Estimates for ideal, clean interfaces

## TiAl(101) on Mo-ended Mo2B(001) (CuAl2 structure)
ML-estimated r²SCAN+rVV10 results
remark: this method has passed no lab check, and failed one on pairs that react
work of separation: 4.58 J m⁻²

## tetragonal Sn(110)/cubic NaBr(100) stack
ML-estimated r²SCAN+rVV10 results
remark: this method failed a lab check: work of separation
work of separation: 0.26 J m⁻²

## hexagonal Ti$_5$Si$_3$(10$\bar{1}$0)/cubic C(110) stack
ML-estimated r²SCAN+rVV10 results
remark: this method failed a lab check: work of separation
work of separation: 5.88 J m⁻²

## Os(0001)/calcite-structured CaCO$_3$(10$\bar{1}$4) interface
ML-estimated r²SCAN+rVV10 results
remark: this method failed a lab check: a work of adhesion's change between two substrates
work of separation: 0.9 J m⁻²

## P63/mmc Pr(0001) on P6/mmm ScB2(0001)
ML-estimated r²SCAN+rVV10 results
work of separation: 4.13 J m⁻²

## α-Po(100)/rhombohedral SmSI(0001) stack
ML-estimated r²SCAN+rVV10 results
remark: this method failed a lab check: work of separation
work of separation: 0.25 J m⁻²

## hexagonal SrAg$_5$(11$\bar{2}$1)/fcc Al(111) stack
ML-estimated r²SCAN+rVV10 results
work of separation: 1.87 J m⁻²

## I4/mcm CuAl2(211) on P63/mmc Cd(10-11)
ML-estimated r²SCAN+rVV10 results
work of separation: 1.7 J m⁻²

## orthorhombic YGe(001)/hexagonal SrIn$_2$P$_2$(0001) stack
ML-estimated r²SCAN+rVV10 results
remark: this method failed a lab check: work of separation
work of separation: 1.62 J m⁻²

## tetragonal Co$_2$B(101)/orthorhombic MgSiN$_2$(100) stack
ML-estimated r²SCAN+rVV10 results
remark: this method failed a lab check: work of separation
work of separation: 2.46 J m⁻²

## Pm-3n V3Ge(111) on R-3m NaErS2(0001)
ML-estimated r²SCAN+rVV10 results
remark: this method failed a lab check: work of separation
work of separation: 1.27 J m⁻²

## fcc Au(100)/fcc Pt(111) stack
ML-estimated r²SCAN+rVV10 results
work of separation: 3.09 J m⁻²

## orthorhombic BaMgF$_4$(010)/cubic ZrO$_2$(110) stack
ML-estimated r²SCAN+rVV10 results
work of separation: 0.93 J m⁻²

## hexagonal Ti$_5$Si$_3$(10$\bar{1}$0)/rhombohedral Ni$_3$C(01$\bar{1}$2) stack
ML-estimated r²SCAN+rVV10 results
work of separation: 4.69 J m⁻²

## orthorhombic ZrTe$_5$(010)/tetragonal Y$_2$BiO$_2$(101) stack
ML-estimated r²SCAN+rVV10 results
work of separation: 0.82 J m⁻²

## orthorhombic Ag$_2$SO$_4$(011)/cubic ZnSe(110) stack
ML-estimated r²SCAN+rVV10 results
work of separation: 0.95 J m⁻²